Surrogate-model predictions for possibly hypothetical materials (not simulated directly):

Calculations on YAlIn (space group P-62m) with ML-DFT (r2SCAN) yield an electron-phonon resistivity at 300 K of 34.2 μΩ·cm.